Machine-learning estimates, not calculations

Task: estimate the ML-estimated r2SCAN+rVV10 result for a B (101̄1)/TlAgTe (001) junction.
Answer: separation work 1.7 J/m^2

Q: What does ML-estimated r2SCAN+rVV10 give for a PtGe₂ (110)/CrB₄ (100) junction?
A: The separation work is 3.3 J/m^2.

Q: What does ML-estimated r2SCAN+rVV10 give for a Sn (110)/HfRu (100) junction?
A: The separation work is 3.5 J/m^2.

Q: What does ML-estimated r2SCAN+rVV10 give for fluorite-structured BaF₂ (111) with a RuAl (110) overlayer (remark: this method failed a lab check: a work of adhesion's change between two substrates)?
A: The ideal work of separation (W_sep) is 0.6 J/m^2.

Q: What does ML-estimated r2SCAN+rVV10 give for a LiPb (101̄1)/OsSb₂ (101) junction (remark: this method failed a lab check: work of separation)?
A: The separation work is 1.6 J/m^2.

Task: estimate the ML-estimated r2SCAN+rVV10 result for P63/mmc ScTe(10-11) on Im-3m Cr(100).
Answer: separation work 2 J/m^2

Q: What does ML-estimated r2SCAN+rVV10 give for a Bi (0001)/AlP (100) junction (remark: this method failed a lab check: work of separation)?
A: The separation work is 0.5 J/m^2.

Q: What does ML-estimated r2SCAN+rVV10 give for rock salt-structured NaCl (001) with a Zn (0001) overlayer (remark: this method failed a lab check: a work of adhesion's change between two substrates)?
A: The ideal work of separation (W_sep) is 0.3 J/m^2.

Q: What does ML-estimated r2SCAN+rVV10 give for a TiRu (110)/cubic BN (110) junction (remark: this method failed a lab check: work of separation)?
A: The separation work is 3.3 J/m^2.

Task: estimate the ML-estimated r2SCAN+rVV10 result for a HfB₂ (0001)/Ti (101̄1) junction.
Answer: separation work 7 J/m^2

Task: estimate the ML-estimated r2SCAN+rVV10 result for ZrO₂ (110) (polar orthorhombic hafnia type) with an Al (111) overlayer (remark: this method failed a lab check: a work of adhesion's change between two substrates).
Answer: ideal work of separation (W_sep) 1.4 J/m^2

Task: estimate the ML-estimated r2SCAN+rVV10 result for a ZrGeTe₄ (010)/ZnO (101̄0) junction.
Answer: separation work 0.3 J/m^2

Task: estimate the ML-estimated r2SCAN+rVV10 result for a LuPd (111)/PaAs (100) junction.
Answer: separation work 2.2 J/m^2

Task: estimate the ML-estimated r2SCAN+rVV10 result for a ZrB₁₂ (100)/NbC (100) junction.
Answer: separation work 3.3 J/m^2

Task: estimate the ML-estimated r2SCAN+rVV10 result for a GeF₂ (101)/SiO₂ (101) (I4̄2d) junction.
Answer: separation work 2.1 J/m^2

Task: estimate the ML-estimated r2SCAN+rVV10 result for Pa-3 PdSb2(100) on Cmce KO(010) (remark: this method failed a lab check: work of separation).
Answer: separation work 0.5 J/m^2